{"compound": "hexagonal AlRh4FeSc2B2", "space_group": "#187", "method": "ML-DFT (r2SCAN)", "daylight through a 10 nm film [%]": 23}
{"compound": "orthorhombic CoSr2La3", "space_group": "#65", "method": "ML-DFT (r2SCAN)", "daylight through a 10 nm film [%]": 33}
{"compound": "Mg3WO6", "space_group": "R3", "method": "ML-DFT (r2SCAN)", "zero point energy [meV/atom]": 74}
{"compound": "LiNiFe2Se4", "space_group": "I-4", "method": "ML-r2SCAN+rVV10 shifted to the HSE06 gap", "refractive index at 589 nm (across c)": 3.8}